The ML-estimated atomic volume of La0.7B0.3FeAsO is close to 15.39 Å³ per atom.
The ML-estimated atomic volume of Cu2O3.3Cl0.7Se is close to 14.30 Å³ per atom.
The ML-estimated atomic volume of Na0.5Li1.5SeO4 is close to 13.63 Å³ per atom.
The ML-estimated atomic volume of BHTi3ClO2 is close to 11.56 Å³ per atom.